Estimated by a model fitted to DFT

[ML-r2SCAN] Y2O3, mobile interstitial P in charge state +1, bixbyite: diffusion barrier = 1.42 eV
[ML-estimated HSE06] bixbyite In2O3 (space group Ia-3), Zn occupying one In site adjacent to the Ga-on-O substitution (remark: shallow levels aren't counted): +2/0 charge-state transition energy above the VBM = 2.46 eV
[surrogate HSE06] β-Si3N4, In substituting for Si in the first coordination shell of Ga substituting for Si: binding energy (positive if they attract) (Ga_Si(0) + In_Si(-1) → Ga_Si–In_Si(-1)) = 0.17 eV
[ML-HSE06] monoclinic HfO2, Co atom at an interstitial site beside N replacing an O atom: binding energy when E_F lies at the host's own trapped hole's level = -2.47 eV
[ML-predicted HSE06] alpha-Al2O3 (space group R-3c), calcium on the aluminum site next to phosphorus on the aluminum site (remark: shallow levels aren't counted): ε(+2/+1) above the valence band maximum = 0.37 eV
[ML-predicted HSE06] HfSiO4 (space group I41/amd), complex of Zr on the Hf site and Zr in place of one Si atom: complex binding energy for total charge -1 = 0.37 eV
[ML-predicted HSE06] alpha-quartz GeO2 (space group P3121), substitutional Si on the Ge sublattice beside Ba in place of one Ge atom: binding energy associated with Ba_Ge(-2) + Si_Ge(0) → Ba_Ge–Si_Ge(-2) = 0.37 eV
[ML-estimated HSE06] rock-salt MgO, interstitial N beside Zr replacing a Mg atom: complex binding energy, Zr_Mg(+1) + N_i(-1) → Zr_Mg–N_i(0) = 1.33 eV